Machine-learning estimates, not calculations

According to surrogate HSE06, Mg on the Sn sublattice and Si substituting for Sn on neighbouring sites in rutile SnO2 has a binding energy with the Fermi level at the valence band's top of 0.77 eV.

According to estimated HSE06, silicon substituting for carbon next to a vacancy on the silicon site in 4H-SiC in P63mc has a binding energy with the Fermi level at the conduction band's bottom of 2.04 eV.

According to ML-estimated HSE06, one Fe atom in an interstitial position as a nearest neighbour of the K_Ga substitutional defect in wurtzite GaN has a pair binding energy at total charge +1 of 2.2 eV.

According to ML-estimated HSE06, a complex of one F atom in an interstitial position and the F_i defect at nearest-neighbour separation in C in Fd-3m (remark: shallow levels aren't counted) has a transition level for -1/-2 relative to the VBM of 1.3 eV.

According to ML-r2SCAN, interstitially diffusing Ru carrying total charge +1 in monoclinic HfO2 has a kinetic barrier to long-range diffusion of 3.11 eV.

According to ML-HSE06, C at a site normally held by O with an extra O atom between lattice sites as its nearest neighbour in α-quartz SiO2 has a binding energy for all-neutral constituents of 4.55 eV.

At the ML-estimated HSE06 level, the Fe_Al-Sr_Al pair in θ-Al2O3 (remark: shallow levels aren't counted) shows a thermodynamic -1/-2 level above the valence band of 4.54 eV.

According to surrogate HSE06, K on Ti's site next to Na on Sr's site in antiferrodistortive SrTiO3 has a binding energy (positive if they attract) (Fermi level at the host's own trapped hole's level) of 0.63 eV.